Formula  Space group  Case  Theory  Remark  Result
YPtAsO6  P312  (11-22) surface  ML-DFT (r2SCAN)  -  ionisation energy 6.0 eV
monoclinic Rh2Bi4Se7S  C2/m  -  ML-DFT (r2SCAN)  -  estimated bandgap 0.1 eV
monoclinic LuB3O6  C2/c  -  ML-hybrid DFT (HSE06)  -  ε∞ 3.0
In8SbAs7  F-43m  -  ML-DFT (r2SCAN)  without LO-TO splitting  ω_max(Γ) 217 cm^-1
rhombohedral Mn2AsPd  R-3m  -  ML-r²SCAN+rVV10  -  estimated bandgap 0.0 eV
amorphous germanium scandium magnesium oxynitride (Sc/(Ge+Sc+Mg) = 0.2, Mg/(Ge+Sc+Mg) = 0.17, N/(N+O) = 0.23)  -  -  ML-DFT (r2SCAN)  a learned potential made the glass  estimated band gap (tail states included) 3.0 eV
rhombohedral intermetallic AgZn12Zr6  R-3  -  ML-DFT (r2SCAN)  -  ΔEf -0.3 eV atom⁻¹
rhombohedral NdSbO3  R-3c  -  ML-DFT (r2SCAN)  -  electron effective mass m* 0.9 m_0
triclinic C18H22NiO14  P-1  -  ML-r²SCAN+rVV10  -  estimated bandgap 2.4 eV
trigonal magnesium zinc sulfide (MgZn4S5)  P3m1  Ni dopant on a Mg site (NiMg)  ML-r²SCAN with HSE06 band edges  further charges may be stable  acceptor ionization energy (0/-1) 2.5 eV
amorphous Si67Y33 oxide  -  -  ML-DFT (r2SCAN)  a learned potential made the glass  formation energy per atom -3.2 eV atom⁻¹
monoclinic bismuth nickel sulfide (Bi2Ni2S5)  P21/m  -  ML-r²SCAN+rVV10  -  mh* 1.2 m_0
cubic intermetallic Zr2PdAg  Fm-3m  -  ML-DFT (r2SCAN)  -  shear modulus of elasticity 24 GPa
monoclinic praseodymium iron aluminum oxide (Pr2FeAlO6)  P21/c  -  ML-hybrid DFT (HSE06)  -  static dielectric constant κ 24
amorphous Al32Si19S49  -  -  ML-DFT (r2SCAN)  a learned potential made the glass  zero-frequency dielectric constant 9
rhombohedral NbHfONS2  R3m  -  ML-r²SCAN+rVV10  -  estimated bandgap 1.2 eV
tetragonal intermetallic Ba2MgZn3Sn4  P-4m2  -  ML-DFT (r2SCAN)  -  bare plasma frequency ωpl 4.3 eV
orthorhombic cesium zinc bromide (Cs2ZnBr4)  Pnma  -  ML-r²SCAN+rVV10  -  electron effective mass m* 0.4 m_0
orthorhombic lithium scandium sulfide (LiSc3S4)  Cmmm  -  ML-hybrid DFT (HSE06)  -  estimated bandgap 0.0 eV
cubic intermetallic Th3Sn  Pm-3m  -  ML-DFT (r2SCAN)  -  bare plasma frequency ωpl 4.9 eV
orthorhombic Cu3ZnLi6B4N6F8  Imm2  -  ML-HSE06 with spin-orbit coupling where it matters, averaged at 300 K, over all directions  -  avg. mh* at the HSE06 level 1.2 m_0
KGeBrF2  P21/m  -  ML-DFT (r2SCAN)  -  estimated bandgap 3.9 eV
monoclinic Fe6GaIn2Al3Mn4  Cm  -  ML-DFT (r2SCAN)  -  estimated bandgap 0.0 eV
orthorhombic lithium calcium nickel germanide (LiCaNi2Ge2)  Pmn21  (120) face  ML-DFT (r2SCAN)  -  surface energy σ 1.0 J/m²